Wherever a method is named below, the value is a machine-learned estimate of what it would give, not a calculation or measurement. Some random noise has been added.

According to estimated HSE06, the interstitial trapping energy (energy before capture minus energy after, neutral charge states throughout) for Si containing an extra Ni atom between lattice sites attached to the vacancy-centred B2V cluster equals about 2.81 eV.
In this work, the relaxed separation work for Au(111) on O-ended PdCoO2(0001) (delafossite structure) with C at an areal density of 10.4 nm^-2 between them (remark: this method has passed no lab check, and failed one on pairs that react) at the estimated r2SCAN+rVV10 level is 1.4 J/m².
For a system consisting of the PtGe2/Si(110) interface with interstitial Ti (remark: an idealized interface), the estimated r2SCAN interfacial segregation energy (energy at the preferred interface site, taking the semiconductor interior as zero) is -2.3 eV.
Property: energy of segregation (dopant at the optimal interface site minus dopant in the semiconductor); system: the amorphous Mg0.8Al0.2O1.1/Si(001) heterointerface hosting one Na atom in an interstitial position (remark: an idealized interface; a learned potential made the glass); estimated r2SCAN value: -3.1 eV.
Within the estimated r2SCAN approximation, the best-site segregation energy for the Cr interstitial at the interface of Ge(001) with an overlayer of YGa (relaxed from COD 2310244) (remark: an idealized interface) takes the value -2.0 eV.
Property: binding energy (energy released when two neutral defects form a neutral pair); system: SiGe (F-43m) containing P on the Si sublattice and Zr at a site normally held by Si as nearest neighbours; estimated HSE06 value: 0.4 eV.
We report the estimated HSE06 neutral-pair binding energy for an interstitial O atom next to the B interstitial in orthorhombic Si2N2O as 6.33 eV.
The estimated HSE06 functional places the binding energy of the added interstitial for a single Ru interstitial trapped by the vacancy-centred Te3V cluster in Ge (remark: all defects neutral) at 1.54 eV.
Estimated r2SCAN relaxed separation work (lower of the values for leaving the impurity on the film or on the substrate) for the Mo(110)-on-N-ended Ta2N(11-21) (ε-Fe2N structure) interface carrying S at 0.12 monolayer coverage (remark: not checked against measurements): 2.3 J/m².
What does estimated r2SCAN give for the segregation energy (best interface site versus semiconductor bulk, negative values favour pile-up) of the F interstitial at the plane of contact between RuO2 and SiGe(110) (remark: an idealized interface)? -1.8 eV.
